Estimates, from a fitted model

# ML-estimated band gap [electron volts]
LiIn(GeO3)2 is 4.51
Ag3PSe4 is 1.60
Rb0.75Cs0.25Cl is 8.10
MgGd0.5Er1.5Se4 is 2.36
Gd8Sc2S15 is 1.78
CaGe3O6 is 4.48
Hf0.96Co0.04S2 is 1.99
Si0.8Pb0.2 is 0.37
CsAlSe2 is 3.70
NaZn2GaO4 is 3.63
Ba2CoO3 is 1.59
K4NaIO6 is 3.26
ScNd2ClO4 is 4.95
ClNa0.22Tl0.78 (space group Fm-3m) is 3.64
Al4SnN0.06S6.94 is 3.33
Cu0.645Ga0.615Ge0.3496Si0.0304S2 is 2.37